Sr3Si2B6O16 (R3m)
functional: ML-HSE06
predicted electronic band gap Eg with SOC included: 7.19 eV

TlBiS2(01-12) (R-3m)/BiGaO3(001) (Pcca) interface
functional: ML-r²SCAN+rVV10 with HSE06 band edges
conduction band step from the substrate to the film: -0.63 eV

monoclinic Sr3CsGa (No. 12)
functional: ML-r²SCAN
Fermi velocity vF (rms): 2.22 ×10⁵ m/s

Cu2MgAsSe4 (I-42m)
functional: ML-r²SCAN
imaginary dielectric function ε2 (interband only) at 0.75 eV: 5.4